Predictions of a model fitted to DFT

Crystal, Symmetry, Functional, Remark, Highest-frequency Γ mode without LO–TO splitting [cm^-1]
PtH2(H2), C2/m, ML-r²SCAN+rVV10, without LO-TO splitting, 3197
AgPt2S4, P2/m, ML-r²SCAN, without LO-TO splitting, 392
K2Sr2(SO4)3, I213, ML-HSE06, without LO-TO splitting, 1202
Cu4O(AsO4)2, P-1, ML-r²SCAN+U, without LO-TO splitting, 885
Ga2BSb3, I-4m2, ML-r²SCAN+rVV10, without LO-TO splitting, 589
Y14Si7GeTe2O43, P1, ML-r²SCAN, without LO-TO splitting, 996
K2UGeO6, P42/m, ML-r²SCAN, without LO-TO splitting, 891
MgInAsSe, R3m, ML-r²SCAN+rVV10, without LO-TO splitting, 293
C5H4N2O7U, P21/c, ML-r²SCAN, without LO-TO splitting, 3496
SrAlO(BO3), Pccn, ML-r²SCAN, without LO-TO splitting, 1394
CsLi3Fe(N2O4)3, C2/c, ML-r²SCAN+U, without LO-TO splitting, 1482
C15H13BrO4, P-1, ML-r²SCAN+rVV10, without LO-TO splitting, 3173